Machine-learning estimates, not calculations

With surrogate r2SCAN+rVV10, we obtain for the hexagonal NiSb(10-10)/cubic YIr2(100) interface a work of separation W_sep of 2.91 J/m^2.

Calculations on the hexagonal Zr(10-11)/rhombohedral Sr2NBr(10-11) interface with surrogate r2SCAN+rVV10 (remark: this method failed a lab check: work of separation) yield a work of separation W_sep of 1 J/m^2.

Calculations on Ca(001) on CoSi(110) with surrogate r2SCAN+rVV10 (remark: this method has passed no lab check, and failed one on pairs that react) yield a work of separation W_sep of 2.28 J/m^2.

With surrogate r2SCAN+rVV10, we obtain for Ca(001) on SnO(001) (remark: this method failed a lab check: a work of adhesion's change between two substrates) a work of separation W_sep of 0.57 J/m^2.

With surrogate r2SCAN+rVV10, we obtain for the orthorhombic MgSiN2(010)/orthorhombic LaGaO3(110) interface a work of separation W_sep of 1.81 J/m^2.

Calculations on Ir(001) on OsB2(210) with surrogate r2SCAN+rVV10 (remark: this method has passed no lab check, and failed one on pairs that react) yield a work of separation W_sep of 4.37 J/m^2.

With surrogate r2SCAN+rVV10, we obtain for Fd-3m HfMo2(100) on P6/mmm NbB2(0001) a work of separation W_sep of 5.42 J/m^2.

Calculations on the body-centered cubic Na(100)/tetragonal BaNb4O6(001) interface with surrogate r2SCAN+rVV10 yield a work of separation W_sep of 1.35 J/m^2.

Calculations on the monoclinic CoGe(110)/cubic ZrRh3(100) interface with surrogate r2SCAN+rVV10 yield a work of separation W_sep of 3.99 J/m^2.

Calculations on the tetragonal Ta2B(211)/hexagonal NiSb(10-11) interface with surrogate r2SCAN+rVV10 yield a work of separation W_sep of 3.62 J/m^2.

With surrogate r2SCAN+rVV10, we obtain for the hexagonal Ti(0001)/hexagonal NiSb(10-10) interface a work of separation W_sep of 3.17 J/m^2.

With surrogate r2SCAN+rVV10, we obtain for the tetragonal Hf5Te4(110)/hexagonal close-packed Os(0001) interface a work of separation W_sep of 2.56 J/m^2.

With surrogate r2SCAN+rVV10, we obtain for the hexagonal LaZn5(10-10)/cubic TaN(100) interface a work of separation W_sep of 1.7 J/m^2.

With surrogate r2SCAN+rVV10, we obtain for Au(001) on GaN(11−20) (remark: this method failed its lab check) a work of separation W_sep of 1.46 J/m^2.

With surrogate r2SCAN+rVV10, we obtain for R-3m BaSiF6(10-10) on Pnma Sr3SiO(010) a work of separation W_sep of 1.13 J/m^2.

Calculations on the trigonal Co2AlSi2(01-11)/tetragonal FePt(001) interface with surrogate r2SCAN+rVV10 yield a work of separation W_sep of 4.65 J/m^2.

With surrogate r2SCAN+rVV10, we obtain for the hexagonal Hf5Al3N(10-11)/cubic AcH2(110) interface a work of separation W_sep of 1.55 J/m^2.

Calculations on the hexagonal BaAg5(11-21)/pyrochlore Bi2Ru2O7(100) interface with surrogate r2SCAN+rVV10 yield a work of separation W_sep of 1.94 J/m^2.

Calculations on Cd(0001) on V-ended V3Si(111) with surrogate r2SCAN+rVV10 (remark: this method has passed no lab check, and failed one on pairs that react) yield a work of separation W_sep of 2.38 J/m^2.

With surrogate r2SCAN+rVV10, we obtain for I4/mcm Mo5Si3(110) on P63/mcm Zr5Ge3(10-10) a work of separation W_sep of 3.78 J/m^2.

Calculations on the tetragonal Cu2CdSiTe4(103)/orthorhombic Rb2PtS2(011) interface with surrogate r2SCAN+rVV10 yield a work of separation W_sep of 0.54 J/m^2.

With surrogate r2SCAN+rVV10, we obtain for P63/mmc Ru(10-10) on Cmcm CrB(111) a work of separation W_sep of 5.03 J/m^2.

Calculations on Fm-3m YSe(100) on Pm-3m CsPbBr3(100) with surrogate r2SCAN+rVV10 (remark: this method failed a lab check: work of separation) yield a work of separation W_sep of 0.82 J/m^2.

With surrogate r2SCAN+rVV10, we obtain for P-31c Ti6O(10-10) on R-3m ScAlCO(01-12) (remark: this method failed a lab check: work of separation) a work of separation W_sep of 2.14 J/m^2.